Surrogate-model predictions

Fd-3m LaNi$_2$ (100)/P4/nmm LiOH (001) junction; surrogate r2SCAN+rVV10 (remark: this method failed a lab check: work of separation); work of separation: 0.8 J/m²
Cmc2$_1$ Sr$_2$Nb$_2$O$_7$ (010)/I-42d CuAlSe$_2$ (101) junction; surrogate r2SCAN+rVV10; work of separation: 0.6 J/m²
P-3m1 CaI2(0001) on Pm-3m SrTiO3(100); surrogate r2SCAN+rVV10; work of separation: 0.3 J/m²
P4$_1$2$_1$2 Ti$_5$Si$_4$ (100)/I4/mmm Pt$_2$Si (101) junction; surrogate r2SCAN+rVV10; work of separation: 3.7 J/m²
F-43m ZnSe (100)/R-3m CaCN$_2$ (01-12) junction; surrogate r2SCAN+rVV10; work of separation: 0.7 J/m²
P-6m2 WN(0001) on I-42d AgGaS2(110); surrogate r2SCAN+rVV10 (remark: this method failed a lab check: work of separation); work of separation: 2.9 J/m²
P-6m2 LiPd (0001)/Pm-3m PrHg (111) junction; surrogate r2SCAN+rVV10; work of separation: 2.5 J/m²
I4/mcm Nb5Si3(101) on P63/mmc K3P(10-10); surrogate r2SCAN+rVV10 (remark: this method failed a lab check: work of separation); work of separation: 1.2 J/m²
Cmcm TiSi2(010) on Cmcm AgCuS(010); surrogate r2SCAN+rVV10 (remark: this method failed a lab check: work of separation); work of separation: 2 J/m²
I4/mmm NbGa3(101) on P63/mmc Ti(0001); surrogate r2SCAN+rVV10; work of separation: 4 J/m²
C2/m Nb$_2$Se (001)/P6$_3$mc CdBr$_2$ (0001) junction; surrogate r2SCAN+rVV10 (remark: this method failed a lab check: work of separation); work of separation: 0.4 J/m²
P6$_3$/m Ti$_3$Se$_4$ (10-10)/P-3m1 La$_2$O$_2$Se (0001) junction; surrogate r2SCAN+rVV10 (remark: this method failed a lab check: work of separation); work of separation: 1.2 J/m²